# A fitted model's guesses for materials that may not exist (not calculations)

[ML-r2SCAN+rVV10] TlSbSe2 (No. 140): phonon band centre = 91 cm⁻¹
[ML-r2SCAN] Nb3Mg5La7BaO24 (No. 1): phonon band centre = 323 cm⁻¹
[ML-r2SCAN] Ag5Bi4 (Pm): phonon band centre = 75 cm⁻¹
[ML-r2SCAN] Fe3Sn2 (R-3m): phonon band centre = 159 cm⁻¹
[ML-r2SCAN] Sc4O6H2S (No. 5): phonon band centre = 531 cm⁻¹
[ML-r2SCAN] MgBe2TeO6 (C2/c): phonon band centre = 500 cm⁻¹
[ML-r2SCAN] IrCrGe (No. 129): phonon band centre = 178 cm⁻¹
[ML-r2SCAN+U] NiSTi4O12 (No. 65): phonon band centre = 430 cm⁻¹